Estimates, from a fitted model

Columns: ML-estimated Debye temperature θ_D [kelvins]; ML-estimated atomic volume [Å³ per atom]
Sr2CdTe0.34W0.66O6 (I4/m) is 361 13.65
AgBi2 is 131 27.0
Na3Zn2SbO6 is 477 11.17
Sn0.4Ag0.6 is 186 20.5
Nb5Ru3 is 379 16.17
InCo2 is 295 13.66
PtW3 is 315 15.54
Zn0.95Cu0.05 is 333 14.90
hexagonal SrAgGe (P-62m) is 249 24.2
Cu2N0.3O0.7 is 203 13.01
Nb0.1V0.9C is 928 9.45
Mn5TlSi is 324 14.80
YPt3P is 228 16.98
BaMnFeAs2 is 269 22.0
GaCaNi2 is 296 17.11
NdCr2Si2C is 495 14.31